Estimates, from a fitted model

Table. ML-estimated band gap [electron-volts].
NaIn(CrO$_4$)$_2$ | 2.29
CoFe$_3$B$_4$O$_{12}$ | 2.25
Pb$_{0.95}$La$_{0.05}$Te$_{0.6}$Se$_{0.35}$S$_{0.05}$ | 0.34
Nd$_3$SmS$_6$ | 2.25
Ba$_3$Ho$_2$(TaS$_4$)$_4$ (Pbcn, no. 60) | 1.57
RbAg$_5$(VS$_4$)$_2$ | 1.33
Zn$_3$Pd$_{0.02}$N$_{1.98}$ | 1.27
Li$_4$SnS$_4$ (lithium orthothiostannate) (Pnma, no. 62) | 3.14
Pb$_{0.5}$Ba$_{0.5}$Se | 1.52
La1.5Bi0.5S3 (C2/m) | 1.51
PCuN3 | 2.89
Rb$_3$Zn(BO$_2$)$_5$ | 4.66
Hg$_3$Cd$_{4.5}$As$_4$Cl$_6$ | 2.08
NaPr9(Cd2Te9)2 | 1.21
AgSbS1.3Te0.7 | 1.02
Al$_{0.195}$Zn$_{0.714}$Se$_{0.06}$S$_{0.94}$ | 3.61